# A fitted model's guesses for real and hypothetical materials (not calculations)

ML-HSE06 run on triclinic Ga₁₀H₁₅FCuN₂O₂S in P1̄ finished: predicted energy band gap = 2.15 eV
ML-HSE06 run on monoclinic NaLi₂Tl₂Br₅ in Pc finished: predicted energy band gap = 4.18 eV
ML-HSE06 run on Lu14I3O14F11 in R3 finished: predicted energy band gap = 4.27 eV
ML-HSE06 run on Ba3Ca3AlAuSe9 in P21/m finished: predicted energy band gap = 0.80 eV
ML-HSE06 run on monoclinic ScGa₈Bi₇S₂₄ in P2/m finished: predicted energy band gap = 2.38 eV
ML-GW (G0W0 from r2SCAN) run on Ba2RuO2Se2 in C2/m finished: predicted energy band gap = 1.78 eV
ML-HSE06 run on cubic CsFr₂Bi in Fm3̄m finished: predicted energy band gap = 0.72 eV
ML-HSE06 run on rhombohedral ordered PtSn₀.₂₅Si₀.₇₅O in R3 finished: predicted energy band gap = 0.49 eV
ML-HSE06 run on monoclinic ZnScNb₂N₅ in C2/m finished: predicted energy band gap = 1.62 eV
ML-HSE06 run on PtSiO4 in Cmmm finished: predicted energy band gap = 2.18 eV
ML-G0W0 with spin-orbit coupling run on rhombohedral Zn₃(BiO₃)₂ in R3̄c finished: predicted energy band gap = 4.21 eV
ML-HSE06 run on hexagonal ordered Cu₂Te₇.₅Se₅S₃.₅W₇ in P6̄2m finished: predicted energy band gap = 0.23 eV